Task: estimate the ML-r2SCAN+rVV10 shifted to the HSE06 gap result for NbZr$_{4}$O$_{4}$F$_{6}$ (No. 2).
Answer: E$_{onset}$ (direct absorption, α = 10/μm) 1.6 eV

Task: estimate the ML-r2SCAN+rVV10 shifted to the HSE06 gap result for K$_{2}$TlI$_{3}$ (No. 26).
Answer: E$_{onset}$ (direct absorption, α = 10/μm) 4.3 eV